ML-r2SCAN+rVV10 predicts that SrSnSe2 [P21/c] (temperature: 300) has a mean lattice thermal conductivity with one isotope of each element at 300 K by the Boltzmann equation in r2SCAN of 1.68 W/(m K).